Within ML-HSE06, the (10-10) face of Cs2SmCu2OF9 (#173) (from the bulk band edges) (remark: 4f levels left out) is found to have an ionization potential (IP) of 8.13 eV. Within ML-r2SCAN, La2YMnO (#123) is found to have a formation enthalpy of -1.19 eV atom⁻¹. Within ML-r2SCAN+rVV10, In(101) on orthorhombic perovskite-type LaScO3(100) (remark: this method failed a lab check) is found to have a work of separation of 0.78 J/m^2. P-site Se in SrCaP2 (#189) was studied in ML-r2SCAN+rVV10 with HSE06 band edges (remark: further charges may be stable), where its E(+1/0) - E_VBM equals 0.18 eV.